Surrogate-model predictions

I41/amd YPO4(100) on R-3m RbDyO2(0001) by surrogate r2SCAN+rVV10 → ideal work of separation (W_sep) 0.36 J/m2
Co(10-10) [P6₃/mmc] deposited on MgAu(110) [Pm-3m] by surrogate r2SCAN+rVV10 → ideal work of separation (W_sep) 2.71 J/m2
YNbO₄(22-1) [C2/c] deposited on Ag₃AsS₄(010) [Pmn2₁] by surrogate r2SCAN+rVV10 → ideal work of separation (W_sep) 0.72 J/m2
Nb(100) [Im-3m] deposited on Ca₃SiO(100) [Pnma] by surrogate r2SCAN+rVV10 (remark: this method failed a lab check: work of separation) → ideal work of separation (W_sep) 1.38 J/m2
LaPd₃(110) [Pm-3m] deposited on HfN(100) [Fm-3m] by surrogate r2SCAN+rVV10 → ideal work of separation (W_sep) 2.59 J/m2
FeRh(110) [Pm-3m] deposited on GeO₂(100) [P4₂/mnm] by surrogate r2SCAN+rVV10 (remark: this method failed a lab check: work of separation) → ideal work of separation (W_sep) 2.63 J/m2
PdSi(011) [Pnma] deposited on MnAl(001) [P4/mmm] by surrogate r2SCAN+rVV10 → ideal work of separation (W_sep) 3.05 J/m2
MoSe₂(0001) [P6₃/mmc] deposited on CaSnO₃(01-12) [R-3] by surrogate r2SCAN+rVV10 → ideal work of separation (W_sep) 0.42 J/m2
ZnGeAs₂(110) [I-42d] deposited on BN(0001) [P6₃/mmc] by surrogate r2SCAN+rVV10 → ideal work of separation (W_sep) 0.27 J/m2
Au(111)/Li₃PO₄(110) stack by surrogate r2SCAN+rVV10 (remark: this method failed a lab check: a work of adhesion's change between two substrates) → separation work 0.48 J/m2
Zr₅Al₃C(10-10) [P6₃/mcm] deposited on K₂HgO₂(001) [I4/mmm] by surrogate r2SCAN+rVV10 (remark: this method failed a lab check: work of separation) → ideal work of separation (W_sep) 0.46 J/m2
Pm-3m ScRh3(111) on Im-3m Nb(111) by surrogate r2SCAN+rVV10 → ideal work of separation (W_sep) 4.46 J/m2
Pt(111)/Ta-terminated Ta₂N(10−11) stack by surrogate r2SCAN+rVV10 (remark: this method has passed no lab check, and failed one on pairs that react) → separation work 5.74 J/m2
V₃B₄(001) [Immm] deposited on NbN(10-10) [P-6m2] by surrogate r2SCAN+rVV10 → ideal work of separation (W_sep) 5.37 J/m2
Ta(110)/WO₂(100) stack by surrogate r2SCAN+rVV10 (remark: this method has passed no lab check, and failed one on pairs that react) → separation work 3.32 J/m2
NaCl(100) [Fm-3m] deposited on Sb₂AsS₂(20-1) [C2/m] by surrogate r2SCAN+rVV10 → ideal work of separation (W_sep) 0.27 J/m2
La₂BiO₂(101) [I4/mmm] deposited on SmRh(100) [Pm-3m] by surrogate r2SCAN+rVV10 → ideal work of separation (W_sep) 2.27 J/m2
MoB(001) [I4₁/amd] deposited on PbI₂(0001) [P6₃mc] by surrogate r2SCAN+rVV10 (remark: this method failed a lab check: work of separation) → ideal work of separation (W_sep) 0.53 J/m2
P6/mmm ThIr5(10-10) on P6/mmm SrPd5(10-10) by surrogate r2SCAN+rVV10 → ideal work of separation (W_sep) 4.54 J/m2
Fm-3m Ag(110) on P-62m TaN(10-10) by surrogate r2SCAN+rVV10 → ideal work of separation (W_sep) 2.52 J/m2
P4/mmm MnPt(110) on Fm-3m Rh(111) by surrogate r2SCAN+rVV10 → ideal work of separation (W_sep) 4.47 J/m2
ZrSi(111) [Cmcm] deposited on HgCdO₂(100) [C2/m] by surrogate r2SCAN+rVV10 (remark: this method failed a lab check: work of separation) → ideal work of separation (W_sep) 2.2 J/m2
Nb₂Se(001) [C2/m] deposited on VTc(100) [Pm-3m] by surrogate r2SCAN+rVV10 → ideal work of separation (W_sep) 2.92 J/m2
Pd₃Sn(100) [Pm-3m] deposited on Y₃Ge₅(001) [Fdd2] by surrogate r2SCAN+rVV10 → ideal work of separation (W_sep) 4.09 J/m2
Zr(0001) on In2O3(0001) (corundum structure) by surrogate r2SCAN+rVV10 (remark: this method failed a lab check: a work of adhesion's change between two substrates) → separation work 3.21 J/m2
Pb(111)/TaN-terminated ε-TaN-structured TaN(11−21) stack by surrogate r2SCAN+rVV10 (remark: this method has passed no lab check, and failed one on pairs that react) → separation work 1.62 J/m2
YIr₂(110) [Fd-3m] deposited on CrO₂(110) [P4₂/mnm] by surrogate r2SCAN+rVV10 → ideal work of separation (W_sep) 2.91 J/m2
DyH₂(111) [Fm-3m] deposited on Co(0001) [P6₃/mmc] by surrogate r2SCAN+rVV10 → ideal work of separation (W_sep) 2.4 J/m2
Co(10-10) [P6₃/mmc] deposited on TaN(10-10) [P-62m] by surrogate r2SCAN+rVV10 → ideal work of separation (W_sep) 4.02 J/m2
Fm-3m Cu(111) on Fm-3m PrN(100) by surrogate r2SCAN+rVV10 (remark: this method failed a lab check: work of separation) → ideal work of separation (W_sep) 1.46 J/m2
FePt(001) [P4/mmm] deposited on MgS(100) [Fm-3m] by surrogate r2SCAN+rVV10 (remark: this method failed a lab check: work of separation) → ideal work of separation (W_sep) 1.44 J/m2
WSi₂(110) [I4/mmm] deposited on FeGa₃(111) [P4₂/mnm] by surrogate r2SCAN+rVV10 (remark: this method failed a lab check: work of separation) → ideal work of separation (W_sep) 2.63 J/m2